Learned estimates of DFT results for possibly hypothetical materials (not calculations).

formula; method; remark; work of separation [J/m²]
K(110) on LaScO3(100); ML-r2SCAN+rVV10; this method failed a lab check; 0.5
Fe(110) on MgO(110); ML-r2SCAN+rVV10; this method failed a lab check; 2.3
Ce(111) on NaCl(001) (rock salt structure); ML-r2SCAN+rVV10; this method failed a lab check; 0.4
Tl(0001) on TaB(101); ML-r2SCAN+rVV10; this method failed a lab check; 1.7